Surrogate-model predictions

Q: What does estimated HSE06 give for the -1 state of F(Si) diffusing via V(Si) in SiC (4H)?
A: The kinetic barrier to long-range diffusion is 5.67 eV.

Q: What does ML-estimated r²SCAN give for interstitial vanadium diffusion in zinc-blende AlAs in F-43m, #216 (charge state -1)?
A: The migration barrier is 1.3 eV.

Task: estimate the surrogate HSE06 result for vacancy-mediated Se_Te (V_Te partner), q = +2 in CdTe in F-43m (zinc-blende).
Answer: activation energy for migration 1.23 eV

Task: estimate the ML-r2SCAN result for the interstitial Sb atom with charge +3 in Si (diamond-cubic).
Answer: migration barrier 1.53 eV

Q: What does surrogate r2SCAN give for F interstitial in charge state -1 in TiO2 in I41/amd (anatase)?
A: The rate-limiting migration barrier is 0.58 eV.

Q: What does estimated r2SCAN give for Br interstitial in charge state +3 in YOF in R-3m (rhombohedral)?
A: The migration enthalpy is 1.77 eV.

Q: What does estimated r2SCAN give for Ni_Al–V_Al pair with charge -2 in AlN (wurtzite)?
A: The long-range migration barrier is 2.57 eV.

Q: What does estimated r2SCAN give for vacancy-mediated Te diffusion in MgO in Fm-3m (rock-salt, on O's site, paired with a vacancy of O, charge +2)?
A: The migration energy is 3.39 eV.

Q: What does ML-r2SCAN give for B on interstitial sites [+3] in SiGe in F-43m (ordered zinc-blende)?
A: The migration barrier is 0.55 eV.

Q: What does estimated HSE06 give for diffusing Mn interstitials [0] in cuprite Cu2O?
A: The hopping barrier for long-range diffusion is 0.58 eV.

Q: What does ML-predicted HSE06 give for interstitial Zr atoms in the 0 charge state in SiO2 (α-quartz)?
A: The activation energy for migration is 1.24 eV.

Q: What does ML-r2SCAN give for interstitial C in charge state 0 in GeO2 in P3121 (α-quartz)?
A: The energy barrier for diffusion (excluding formation) is 2.25 eV.

Task: estimate the ML-r2SCAN result for the +4 state of mobile interstitial Ti in wurtzite ZnO.
Answer: kinetic barrier to long-range diffusion 1.46 eV

Q: What does ML-estimated r2SCAN give for migration of interstitial Lu in Si3N4 in P63/m (β-phase, charge +1)?
A: The migration enthalpy is 0.4 eV.

Task: estimate the ML-predicted HSE06 result for Pt in interstitial configuration with charge +2 in YF3 in Pnma (orthorhombic).
Answer: long-range migration barrier 2.03 eV

Task: estimate the ML-HSE06 result for Cd_C with a neighbouring V_C in the -2 charge state in C in Fd-3m (diamond-cubic).
Answer: activation energy for migration 9.28 eV

Task: estimate the ML-predicted r2SCAN result for W(i)(0) in BeO (wurtzite).
Answer: migration barrier 1.97 eV

Task: estimate the ML-estimated r2SCAN result for the +2 state of C_O bound to a nearest-neighbour O vacancy in β-Ga2O3.
Answer: hopping barrier for long-range diffusion 2.33 eV

Q: What does estimated r2SCAN give for interstitial Cu atoms with charge +1 in HfZrO4 in Pc (ordered ferroelectric)?
A: The activation energy for migration is 1.14 eV.

Q: What does estimated r2SCAN give for Mn_i in charge state +2 in tetragonal ZrO2?
A: The migration energy is 2.16 eV.

Q: What does estimated HSE06 give for interstitial Sb in the +3 charge state in LiTaO3 (rhombohedral)?
A: The hopping barrier for long-range diffusion is 2.08 eV.

Q: What does estimated r2SCAN give for W(Ga) diffusing via V(Ga) carrying total charge -1 in GaSb (zinc-blende)?
A: The migration energy is 1.87 eV.

Q: What does ML-HSE06 give for As migration by the interstitial mechanism in ZnTe in F-43m (zinc-blende, charge +3)?
A: The long-range migration barrier is 1.29 eV.

Task: estimate the estimated HSE06 result for B(Ga) diffusing via V(Ga) carrying total charge -3 in zinc-blende GaP.
Answer: migration enthalpy 2.42 eV

Q: What does surrogate HSE06 give for Co on Ge moving with a neighbouring V_Ge [0] in Ge (diamond-cubic)?
A: The diffusion barrier is 0.87 eV.

Q: What does surrogate r2SCAN give for the Nb_B–V_B complex in charge state -1 in cubic BN?
A: The migration barrier is 3.81 eV.

Q: What does ML-predicted r2SCAN give for interstitial Ta with charge +1 in MoS2 (bulk 2H)?
A: The activation energy for migration is 1.49 eV.

Task: estimate the ML-predicted HSE06 result for Ta_int [0] in Si2N2O in Cmc21 (orthorhombic).
Answer: migration enthalpy 0.91 eV

Q: What does surrogate r2SCAN give for C migration by the vacancy mechanism in In2O3 in Ia-3 (bixbyite, on O's site, paired with a vacancy of O, charge 0)?
A: The kinetic barrier to long-range diffusion is 1.98 eV.

Q: What does ML-predicted r2SCAN give for Fe substituting Zn and migrating via a Zn vacancy with charge -2 in zinc-blende ZnSe?
A: The rate-limiting migration barrier is 1.29 eV.

Q: What does estimated r2SCAN give for W in interstitial configuration carrying total charge +2 in InGaAs2 in P-4m2 (ordered zinc-blende)?
A: The migration enthalpy is 1.04 eV.

Task: estimate the ML-HSE06 result for the interstitial Co atom in charge state 0 in Y2O3 in Ia-3 (bixbyite).
Answer: migration barrier 0.72 eV